# Output of a DFT surrogate

Calculations on amorphous Ge5Sb27Se21Si16Te31 with an ML model of a learned potential yield a density of 4.79 g/cm³.
With ML-r2SCAN meta-GGA, we obtain for a dilute S impurity in rhodium (Rh) a heat of solution ΔH_sol from the pure element of 1.07 eV.
With ML-r2SCAN with HSE06 band edges, we obtain for Li replacing Na (Li_{Na}) in sodium niobate (NaNbO3) (R-3, No. 148) (at the chemical potential limit most favorable to the defect) (remark: further charges may be stable) a midgap formation energy of 0.40 eV.
Calculations on amorphous Al0.47Mg0.41Ge0.12OxNy (N/(N+O) = 0.24) with ML-r2SCAN+rVV10 (remark: a learned potential made the glass) yield an E of 142 GPa.
With ML-r2SCAN meta-GGA, we obtain for the YPd4Cu6Pt2(010) surface (Cm, No. 8) a work function of 4.50 eV.
With ML-DD-RSH-CAM, we obtain for antisite Li on the Sb sublattice (Li_{Sb}) in lithium orthoantimonate (Li3SbO4) (P2/c, No. 13) (remark: further charges may be stable) a (0/-1) CTL above the VBM of 2.85 eV.
With ML-r2SCAN with HSE06 band edges, we obtain for CaMg2 deposited on InGaAs2(001) (remark: this method failed a lab check) a Φ_Bn of -0.45 eV.
With ML-r2SCAN meta-GGA, we obtain for the K2Y3BO4N2(01-12) surface (R-3m, No. 166) an ionisation energy of 3.23 eV.